The numbers that follow are not calculations or measurements: all are machine-learned estimates of what the specified method would give. Some random noise has been added.

For a system consisting of an interstitial silver atom at the boundary between Si(111) and a film of MgPd (remark: an idealized interface), the surrogate r2SCAN meta-GGA dopant segregation energy (positive if the dopant prefers the semiconductor interior to every interface site) is -1.6 eV.
[surrogate r²SCAN+rVV10] The relaxed work of separation (cost per unit area of detaching the film, with the impurity on the more favourable face) for In(101) on Al-ended LiAlO2(101) (γ-LiAlO2 structure) with 0.67 ML of chlorine between them (remark: this method failed a lab check: a work of adhesion's change between two substrates) is about 1.32 J/m².
For the work of separation (relaxed separated slabs minus the joined interface, per unit area, with the impurity on its preferred side) for Ni(111) in contact with TaN-ended TaN(11-21) (ε-TaN structure) across an interface containing 11.4 oxygen atoms per square nanometre (remark: this method has passed no lab check, and failed one on pairs that react), the surrogate r²SCAN+rVV10 value is 1.2 J/m².
Question: For vanadium in an interstitial position paired with Hf in an interstitial position in zinc blende cadmium(II) telluride, what is the pair binding energy for neutral defects (positive if bound) in surrogate HSE06 hybrid DFT? Answer: about 1.9 eV.
Based on surrogate HSE06 hybrid DFT, the pair binding energy (positive if bound) for neutral defects for the ruthenium-boron pair (Ru_i–B_i) in wurtzite gallium mononitride is estimated at 1.7 eV.
Note on a film of Mg(0001) on MgO(001) (rock salt structure) with manganese at 11.4 atoms per nm² at the interface (remark: not checked against measurements): relaxed work of separation (impurity left on the energetically preferred surface) with surrogate r2SCAN meta-GGA is about 0.87 J/m².
For a single copper interstitial in the interfacial region of VSi2 (CrSi2 type)/Si(110) (remark: an idealized interface), the surrogate r2SCAN meta-GGA segregation energy (best interface site versus semiconductor bulk, negative values favour pile-up) is about -1.3 eV.
For the palladium interstitial sitting between the Cr film and the Si(001) surface (remark: an idealized interface), the dopant segregation energy (positive if the dopant prefers the semiconductor interior to every interface site) at the surrogate r2SCAN meta-GGA level of theory is about -2.0 eV.
Applied to gold substituting for boron next to hydrogen substituting for nitrogen in zinc blende BN, surrogate HSE06 hybrid DFT gives the binding energy of the complex for neutral defects (isolated defects minus complex) as about 6.86 eV.
The surrogate HSE06 hybrid DFT result for the pair binding energy of a single manganese adatom trapped at a vacant Se site in 1L MoSe2 (remark: all defects neutral) is about 2.5 eV.
For reference, the surrogate r2SCAN meta-GGA interfacial segregation energy (energy at the preferred interface site, taking the semiconductor interior as zero) for the PtSn4/Si(110) heterointerface hosting boron at an interstitial site (remark: an idealized interface) is -3.4 eV.
With exchange and correlation described by surrogate r2SCAN meta-GGA, the relaxed work of adhesion for the interface between Au(001) and MoB2(10-14) (rhombohedral MoB2 structure) containing sulfur at 2/3 monolayer coverage (remark: not checked against measurements) is 0.01 J/m².
In surrogate HSE06 hybrid DFT, the complex binding energy (neutral pair from neutral constituents, isolated defects minus complex) associated with a Bi–Bi defect pair (Bi_{Te}–Bi_{Te}) in ZnTe is 0.68 eV.
For interstitial Nb next to interstitial Ta in diamond-cubic Ge (Fd-3m), surrogate HSE06 hybrid DFT gives the pairing energy (positive means attraction) for neutral defects as 2.1 eV.
Within the surrogate r2SCAN meta-GGA approximation, the bulk-to-interface segregation energy for a substitutional arsenic atom sitting between the ScSi (CrB type) film and the Ge(001) surface (remark: an idealized interface) takes the value about -1.7 eV.
With the surrogate r2SCAN meta-GGA functional, the bulk-to-interface segregation energy for an interstitial hafnium atom in the interfacial region of Be/SiGe(001) (remark: an idealized interface) works out to -2.9 eV.
